ML estimates for possibly hypothetical materials.

1. SrAu2Ga (Pnma), (210) surface: ML-RPBE oxygen adsorption energy calculated with the RPBE functional -0.38 eV
2. V12FeAl3 (Cmmm), (131) face: an ML model of the study of adsorption in HSE06+D4 (starting from r2SCAN's structures) HSE06+D4 adsorption energy of chlorine -2.76 eV
3. SrBi2SnO6 (R3), (11-20) face: ML-RPBE hydrogen adsorption energy calculated with the RPBE functional -0.14 eV
4. Sr8Ga2P (C2/m), (001) face: an ML model of the study of adsorption in HSE06+D4 (starting from r2SCAN's structures) adsorption energy E_ads of H2O calculated using HSE06 with the D4 dispersion correction -0.93 eV